# Approximate values from a learned model for known or invented materials (not calculations)

Calculations on a β-Al1.5In0.5O3/β-Al0.5Ga1.5O3 heterostructure on β-AlLuO3(−201) with an ML model of a dielectric-dependent hybrid with spin–orbit coupling (remark: this method failed a lab check) yield a CBM of β-Al0.5Ga1.5O3 relative to β-Al1.5In0.5O3 of -0.60 eV.
With an ML model of a dielectric-dependent hybrid with spin–orbit coupling, we obtain for a β-Al0.75In0.5Ga0.75O3/β-Ga2O3 heterostructure on β-Al1.5Ga0.5O3(−201) (remark: this method failed a lab check) a CBM of β-Ga2O3 relative to β-Al0.75In0.5Ga0.75O3 of -0.06 eV.
With an ML model of a dielectric-dependent hybrid with spin–orbit coupling, we obtain for a β-AlIn0.5Ga0.5O3/β-Al1.5In0.25Ga0.25O3 heterostructure on β-Al0.5Ga1.5O3(001) (remark: this method failed a lab check) a CBM of β-Al1.5In0.25Ga0.25O3 relative to β-AlIn0.5Ga0.5O3 of 0.80 eV.
Calculations on La0.5Y0.5ScO3/KSbO3 on SrTiO3(001) with an ML model of a dielectric-dependent hybrid with spin–orbit coupling (remark: this method failed a lab check) yield a CBM of KSbO3 relative to La0.5Y0.5ScO3 of -4.04 eV.
With an ML model of a dielectric-dependent hybrid with spin–orbit coupling, we obtain for a PbHfO3/PbTiO3 heterostructure on Sr0.5Pb0.5HfO3(001) (remark: this method failed a lab check) a CBM of PbTiO3 relative to PbHfO3 of -0.90 eV.
With an ML model of a dielectric-dependent hybrid with spin–orbit coupling, we obtain for BiScO3/KTa0.75Sb0.25O3 on K0.5Na0.5TaO3(001) (remark: this method failed a lab check) a CBM of KTa0.75Sb0.25O3 relative to BiScO3 of -0.50 eV.
With an ML model of a dielectric-dependent hybrid with spin–orbit coupling, we obtain for a PbTiO3/BaTiO3 heterostructure on YScO3(001) (remark: this method failed a lab check) a CBM of BaTiO3 relative to PbTiO3 of -0.05 eV.
Calculations on a KNbO3/SrTi0.75Ge0.25O3 heterostructure on Ba0.5Pb0.5TiO3(001) with an ML model of a dielectric-dependent hybrid with spin–orbit coupling (remark: this method failed a lab check) yield a CBM of SrTi0.75Ge0.25O3 relative to KNbO3 of 0.78 eV.
With an ML model of a dielectric-dependent hybrid with spin–orbit coupling, we obtain for a β-Al0.75In0.5Ga0.75O3/β-In0.25Ga1.75O3 heterostructure on β-Ga2O3(010) (remark: this method failed a lab check) a CBM of β-In0.25Ga1.75O3 relative to β-Al0.75In0.5Ga0.75O3 of -0.19 eV.
With an ML model of a dielectric-dependent hybrid with spin–orbit coupling, we obtain for a Ca0.5Pb0.5Zr0.75Sn0.25O3/Ba0.5Sr0.5HfO3 heterostructure on SrSnO3(001) (remark: this method failed a lab check) a CBM of Ba0.5Sr0.5HfO3 relative to Ca0.5Pb0.5Zr0.75Sn0.25O3 of 0.16 eV.
Calculations on β-Al1.5In0.25Ga0.25O3/β-Al0.75In0.5Ga0.75O3 on β-Al0.25Ga1.75O3(−201) with an ML model of a dielectric-dependent hybrid with spin–orbit coupling (remark: this method failed a lab check) yield a CBM of β-Al0.75In0.5Ga0.75O3 relative to β-Al1.5In0.25Ga0.25O3 of -0.83 eV.
With an ML model of a dielectric-dependent hybrid with spin–orbit coupling, we obtain for KNbO3/Ba0.5Pb0.5TiO3 on Ba0.5Ca0.5HfO3(001) (remark: this method failed a lab check) a CBM of Ba0.5Pb0.5TiO3 relative to KNbO3 of 0.29 eV.